{"formula": "a-As5Se79Te16", "xc": "an ML model of a learned potential", "density [g/cm3]": 4.46}
{"formula": "a-Si0.86Y0.14O1.93", "xc": "an ML model of a learned potential", "density [g/cm3]": 2.55}
{"formula": "a-La0.43Si0.34Al0.23O1.67", "xc": "an ML model of a learned potential", "density [g/cm3]": 4.40}
{"formula": "a-Ga25S29Se32Si14", "xc": "an ML model of a learned potential", "density [g/cm3]": 3.37}
{"formula": "a-As33Se9Te58", "xc": "an ML model of a learned potential", "density [g/cm3]": 5.34}
{"formula": "a-Si0.43Ta0.4Sr0.17O2.03", "xc": "an ML model of a learned potential", "density [g/cm3]": 4.81}
{"formula": "a-As18Ge7Se75", "xc": "an ML model of a learned potential", "density [g/cm3]": 4.12}
{"formula": "a-Si0.97Mg0.03O1.97", "xc": "an ML model of a learned potential", "density [g/cm3]": 2.19}